# A fitted model's guesses for real and hypothetical materials (not simulated directly)

## ScTiNbO6 (P-1)
ML-r²SCAN shifted to the HSE06 gap results
refractive index at long wavelengths: 2.22

## Na2AsFe2(PO4)3 (C2/c)
ML-r²SCAN+U shifted to the HSE06 gap results
refractive index at long wavelengths: 1.72

## CaZr(PO4)2 (C2/m)
ML-r²SCAN shifted to the HSE06 gap results
refractive index at long wavelengths: 1.70

## KTlZnO4 (I4mm)
ML-r²SCAN shifted to the HSE06 gap + spin-orbit coupling results
refractive index at long wavelengths: 2.21

## BaTi6O12 (C2/m)
ML-r²SCAN+U shifted to the HSE06 gap results
refractive index at long wavelengths: 2.57

## Ca2OsO6 (P4_2/mnm)
ML-r²SCAN shifted to the HSE06 gap results
refractive index at long wavelengths: 2.48

## AcRhSe3 (P2_1/c)
ML-r²SCAN+rVV10 shifted to the HSE06 gap results
refractive index at long wavelengths: 3.69

## SnGa2Br8 (C2/m)
ML-r²SCAN+rVV10 shifted to the HSE06 gap results
refractive index at long wavelengths: 1.98

## C10H8ClNO (I-4)
ML-r²SCAN+rVV10 shifted to the HSE06 gap results
refractive index at long wavelengths: 1.79

## CsAuZrSe2S (Cmcm)
ML-r²SCAN+rVV10 shifted to the HSE06 gap results
refractive index at long wavelengths: 2.82

## BaAsO2Cl (P2_1/m)
ML-r²SCAN shifted to the HSE06 gap results
refractive index at long wavelengths: 1.89

## La7Cu4BO16 (C2/m)
ML-r²SCAN shifted to the HSE06 gap results
refractive index at long wavelengths: 2.12

## YV3O9 (C2/c)
ML-r²SCAN shifted to the HSE06 gap results
refractive index at long wavelengths: 1.92

## Pb4(LuO3)2(SeO4) (P21/c)
ML-r²SCAN shifted to the HSE06 gap results
refractive index at long wavelengths: 2.17

## C30H26O8S2 (P-1)
ML-r²SCAN+rVV10 shifted to the HSE06 gap results
refractive index at long wavelengths: 1.82

## Li2SrSiO4 (P63cm)
ML-r²SCAN shifted to the HSE06 gap results
refractive index at long wavelengths: 1.64

## CH6ScI3N3 (P21/c)
ML-r²SCAN+rVV10 shifted to the HSE06 gap results
refractive index at long wavelengths: 1.94

## BaH4C4O6 (C2/c)
ML-r²SCAN shifted to the HSE06 gap results
refractive index at long wavelengths: 1.63

## Rb3HfF7 (Cm)
ML-r²SCAN shifted to the HSE06 gap results
refractive index at long wavelengths: 1.430

## PH11C15SO3 (P-1)
ML-r²SCAN+rVV10 shifted to the HSE06 gap results
refractive index at long wavelengths: 1.83

## PC8H12S4 (P-1)
ML-r²SCAN+rVV10 shifted to the HSE06 gap results
refractive index at long wavelengths: 1.93

## Ba4BiAsO (I4mm)
ML-r²SCAN shifted to the HSE06 gap + spin-orbit coupling results
refractive index at long wavelengths: 2.92

## LuSe2F (P-6c2)
ML-r²SCAN shifted to the HSE06 gap results
refractive index at long wavelengths: 2.61

## Ba2BCu2FeO7 (Ima2)
ML-r²SCAN+U shifted to the HSE06 gap results
refractive index at long wavelengths: 2.02

## Ga2BiO6 (C2/c)
ML-r²SCAN+rVV10 shifted to the HSE06 gap results
refractive index at long wavelengths: 2.04

## C14F12BrCuN2O4 (C2/c)
ML-r²SCAN+rVV10 shifted to the HSE06 gap results
refractive index at long wavelengths: 1.69

## KGa(BH4)4 (Fddd)
ML-r²SCAN shifted to the HSE06 gap results
refractive index at long wavelengths: 1.553

## CeYS3 (Cmcm)
ML-r²SCAN+rVV10 shifted to the HSE06 gap results
refractive index at long wavelengths: 2.46

## Rb2LiInBr6 (Fm-3m)
ML-r²SCAN+rVV10 shifted to the HSE06 gap results
refractive index at long wavelengths: 1.84

## Sn3Si2O(PO4)6 (R-3)
ML-r²SCAN shifted to the HSE06 gap results
refractive index at long wavelengths: 1.587

## K8Sb2Se (P-1)
ML-r²SCAN+rVV10 shifted to the HSE06 gap results
refractive index at long wavelengths: 2.38

## C16H18N2Zn (P-1)
ML-r²SCAN shifted to the HSE06 gap results
refractive index at long wavelengths: 1.86